InNi3Si4Y2 in P-4m2; ML-DFT (r2SCAN); elastic constant (C11): 216 GPa
Ni4RuSc5 in P4/mmm; ML-DFT (r2SCAN); elastic constant (C11): 199 GPa
Ba2NdGaTe4 in P2/m; ML-r²SCAN+rVV10; elastic constant (C11): 57 GPa
Ca2MnO3 in P-1; ML-DFT (r2SCAN); elastic constant (C11): 209 GPa
Fr4Nb2O10Rh in P4/mbm; ML-DFT (r2SCAN); elastic constant (C11): 93 GPa
Au4BaLaMg2 in R-3m; ML-DFT (r2SCAN); elastic constant (C11): 102 GPa
AlBEuHf4Ta in Pm; ML-DFT (r2SCAN); elastic constant (C11): 179 GPa
YPdC3 in P-1; ML-r²SCAN+rVV10; elastic constant (C11): 216 GPa
Ru2TcTi3 in Cmmm; ML-DFT (r2SCAN); elastic constant (C11): 410 GPa
Au4CaGa2 in Cmmm; ML-DFT (r2SCAN); elastic constant (C11): 115 GPa
Hf4OZn3 in P4/mmm; ML-DFT (r2SCAN); elastic constant (C11): 199 GPa
B2C4Ca3Ga12 in I-4c2; ML-DFT (r2SCAN); elastic constant (C11): 181 GPa
Y3V6Si4Pb2 in I4/mmm; ML-DFT (r2SCAN); elastic constant (C11): 175 GPa
InY2Zn in P4/mmm; ML-DFT (r2SCAN); elastic constant (C11): 95 GPa
Cu2PS4 in I-42m; ML-DFT (r2SCAN); elastic constant (C11): 67 GPa
AlGa5Os2 in Cmm2; ML-DFT (r2SCAN); elastic constant (C11): 291 GPa
Ga15La12Mg3Rh27Sn in R-3m; ML-DFT (r2SCAN); elastic constant (C11): 186 GPa
B4Ti3V in Pmm2; ML-DFT (r2SCAN); elastic constant (C11): 514 GPa
Ba2H6Sr in P-3m1; ML-DFT (r2SCAN); elastic constant (C11): 67 GPa
CuFeNb4O12Sc2 in P1; ML-r²SCAN+U; elastic constant (C11): 281 GPa
Ta14W in P42/mnm; ML-DFT (r2SCAN); elastic constant (C11): 310 GPa
Ga4LaSc in R-3m; ML-DFT (r2SCAN); elastic constant (C11): 152 GPa
Ag4Ge4Sr3 in Immm; ML-DFT (r2SCAN); elastic constant (C11): 101 GPa
B6LaSc9Ti3 in P-3; ML-DFT (r2SCAN); elastic constant (C11): 170 GPa